| compound | space group | theory | resistivity ρ at 300 K [micro-ohm cm] |
|---|---|---|---|
| NbOs4RhSc4 | #83 | ML-PBEsol with spin–orbit coupling | 6 |
| Ca4YAlC2 | P63/mmc | ML-PBEsol | 50 |
| NY | #225 | ML-r2SCAN | 45 |
| Au7O18Tl7Y3 | #115 | ML-r2SCAN | 55 |
| CdGa5Si | #123 | ML-r2SCAN | 12 |
| CaMo3V3 | #152 | ML-r2SCAN | 75 |
| AcGd2ScNi2Ru3 | P21/m | ML-r2SCAN | 57 |
| Ag6Ba2Ca3Ga3Si3 | #107 | ML-PBEsol | 40 |
| InRuY2 | #123 | ML-r2SCAN | 18 |
| CuIn2Nb5 | #123 | ML-r2SCAN | 51 |
| La4Zn15CdAg2 | Pc | ML-r2SCAN | 70 |
| Mo2NiW | #225 | ML-PBEsol with spin–orbit coupling | 19 |
| HfPd | P4/nmm | ML-r2SCAN | 16 |
| ReCoNi2 | Cmcm | ML-r2SCAN | 37 |
| Ga3Pt5 | #123 | ML-PBEsol | 17 |
| Al5Ba2Ge4 | #141 | ML-r2SCAN | 61 |
| CuSiZn2 | #225 | ML-r2SCAN | 8 |
| Ti2AgCd | P4mm | ML-r2SCAN | 22 |
| MgPt2 | #141 | ML-r2SCAN | 16 |
| PaN2 | Fm-3m | ML-r2SCAN | 37 |
| B15Sc9Si7Ta6 | #160 | ML-r2SCAN | 29 |
| Mg12Y | #139 | ML-r2SCAN | 11 |
| C4O2Ti5 | #12 | ML-r2SCAN | 41 |
| AsNaNi | #216 | ML-r2SCAN | 26 |
| Ce2Ni2Si | #127 | ML-r2SCAN | 87 |
| Co2H8PrY | #121 | ML-PBEsol | 35 |
| Fe7Co | Im-3m | ML-PBEsol | 7 |
| SmIr3B | Cm | ML-r2SCAN | 50 |
| LaPt2Si2 | I4/mmm | ML-r2SCAN | 25 |
| GeLa4Te3 | #139 | ML-r2SCAN | 30 |
| Ge7Ti9 | #121 | ML-r2SCAN | 139 |
| RbMoO3 | Pm-3m | ML-r2SCAN | 12 |